Y5Ag4Al (P4/mmm, No. 123); ML-r2SCAN meta-GGA; imaginary part of the interband dielectric function at 1.5 eV: 14.7
La2Pt4In5 (Fmmm, No. 69); ML-r2SCAN meta-GGA; imaginary part of the interband dielectric function at 1.5 eV: 22.3